Values estimated by a neural network for materials that may not exist:

Q: What does ML-r2SCAN meta-GGA give for barium calcium copper antimonide (BaCaCuSb4) [I4mm]?
A: The intrinsic resistivity at 300 K is 32.4 uOhm cm.

Q: What does ML-r2SCAN meta-GGA give for Cu3Sb2Te2 [Cm]?
A: The intrinsic resistivity at 300 K is 39.3 uOhm cm.

Q: What does ML-r2SCAN meta-GGA give for Ga7GeC4 [I4/mmm]?
A: The intrinsic resistivity at 300 K is 27.6 uOhm cm.

Q: What does ML-PBEsol with spin–orbit coupling give for Ge2Ir [Immm]?
A: The intrinsic resistivity at 300 K is 30.0 uOhm cm.

Task: estimate the ML-DFT (PBEsol) result for the Ru-Cu-Al compound Ru2CuAl3 [P-3m1].
Answer: intrinsic resistivity at 300 K 8.4 uOhm cm

Task: estimate the ML-r2SCAN meta-GGA result for hafnium phosphide (HfP2) [Pnma].
Answer: intrinsic resistivity at 300 K 41.8 uOhm cm

Task: estimate the ML-r2SCAN meta-GGA result for Ti2Nb5Hf4 [P2/c].
Answer: intrinsic resistivity at 300 K 105 uOhm cm

Q: What does ML-r2SCAN meta-GGA give for AgCdInPo3 [C2221]?
A: The intrinsic resistivity at 300 K is 66 uOhm cm.

Q: What does ML-r2SCAN meta-GGA give for PtNi2Ga [Pmmn]?
A: The intrinsic resistivity at 300 K is 12.1 uOhm cm.

Q: What does ML-r2SCAN meta-GGA give for CsRh3O6 [P41]?
A: The intrinsic resistivity at 300 K is 127 uOhm cm.

Q: What does ML-r2SCAN meta-GGA give for the Mg-Pd compound MgPd2 [P6_3/mmc]?
A: The intrinsic resistivity at 300 K is 10.6 uOhm cm.

Q: What does ML-r2SCAN meta-GGA give for the Rb-Au-Pb compound RbAuPb2 [Cmcm]?
A: The intrinsic resistivity at 300 K is 61 uOhm cm.

Task: estimate the ML-DFT (PBEsol) result for the Pt-Nb compound PtNb [P4/nmm].
Answer: intrinsic resistivity at 300 K 13.7 uOhm cm

Task: estimate the ML-DFT (PBEsol) result for the Mg-Mn-In-Mo compound Mg2Mn3InMo [P422].
Answer: intrinsic resistivity at 300 K 94 uOhm cm

Task: estimate the ML-r2SCAN meta-GGA result for the Zn-Ga-Al compound Zn7Ga4Al [P-3m1].
Answer: intrinsic resistivity at 300 K 7.1 uOhm cm

Q: What does ML-DFT (PBEsol) give for uranium zirconium silicide (UZr2Si2) [I4/mmm]?
A: The intrinsic resistivity at 300 K is 73 uOhm cm.

Q: What does ML-r2SCAN meta-GGA give for the Ni-Zn-Ga compound Ni2ZnGa4 [R-3m]?
A: The intrinsic resistivity at 300 K is 10.3 uOhm cm.

Q: What does ML-r2SCAN meta-GGA give for V5Ge3 [I4/mcm]?
A: The intrinsic resistivity at 300 K is 92 uOhm cm.

Task: estimate the ML-r2SCAN meta-GGA result for the Ag-Ga compound AgGa3 [R-3m].
Answer: intrinsic resistivity at 300 K 11.0 uOhm cm

Task: estimate the ML-r2SCAN meta-GGA result for the Sr-Ni-Be compound Sr2Ni6Be [Fm-3m].
Answer: intrinsic resistivity at 300 K 22.5 uOhm cm

Task: estimate the ML-r2SCAN meta-GGA result for Ti3Nb2Ga [P-3m1].
Answer: intrinsic resistivity at 300 K 93 uOhm cm

Q: What does ML-r2SCAN meta-GGA give for scandium copper silicide (ScCu4Si2) [R-3m]?
A: The intrinsic resistivity at 300 K is 14.0 uOhm cm.

Q: What does ML-r2SCAN meta-GGA give for Te5Zn3 [Cmmm]?
A: The intrinsic resistivity at 300 K is 66 uOhm cm.

Task: estimate the ML-r2SCAN meta-GGA result for Nb7V4Si4Pd [P-3m1].
Answer: intrinsic resistivity at 300 K 78 uOhm cm